Estimated by a model fitted to DFT

A complex of one Ca atom in place of a host Y atom and one Cl atom in an interstitial position at nearest-neighbour separation in C-type Y2O3 was studied in surrogate HSE06 (remark: shallow levels aren't counted), where its transition level above valence band (-1/-2) equals 3 eV.